Crystal  Symmetry  Theory  Dielectric loss factor ε″ at 633 nm wavelength
SrCa2Ag9  R-3m  ML-DFT (r2SCAN)  5.1
Sn5C  P2/m  ML-DFT (r2SCAN)  20.4
Ba2Sr5Ta12VRh  I4/mcm  ML-DFT (r2SCAN)  16.7
Sr3Ni7In2  R-3m  ML-DFT (r2SCAN)  12.8
ScAgAuAl  F-43m  ML-DFT (r2SCAN)  16.9
Ir2PdSe4  Fd-3m  ML-DFT (r2SCAN)  12.4
YAgAs2  I4/mmm  ML-DFT (r2SCAN)  13.5
BaPtAu2Ge  Imm2  ML-DFT (r2SCAN)  14.1
Y6V2Sn10W  I41md  ML-DFT (r2SCAN)  20.8
Y2HfPtMn2Ru3  Amm2  ML-DFT (r2SCAN)  22.6
La2Cu3Ge5  Ibam  ML-DFT (r2SCAN)  23.6
Pa3P4  I-43d  ML-DFT (r2SCAN)  15.1
Ca2Al5Sn  Cmcm  ML-DFT (r2SCAN)  29.5
Eu3Rh2Zn2Si4  Immm  ML-DFT (r2SCAN)  14.2
In2Pt2Rh  Immm  ML-DFT (r2SCAN)  18.4
Sr3AgGa2  Cmmm  ML-DFT (r2SCAN)  9.4
HfAg2  I41/amd  ML-DFT (r2SCAN)  20.6
Ta3InZn2  P4/mmm  ML-DFT (r2SCAN)  19.1
SrMgNiGa  R3m  ML-DFT (r2SCAN)  9.4
Ba7Sc14Zn3Cu2Au15  Amm2  ML-DFT (r2SCAN)  13.7
CaPtZnAl2  Imm2  ML-DFT (r2SCAN)  15.4
ScIrCuIn  F-43m  ML-DFT (r2SCAN)  10.1
Pd2TiSi  Cmcm  ML-DFT (r2SCAN)  26.0
Y3NbSn2C2  P3m1  ML-DFT (r2SCAN)  17.5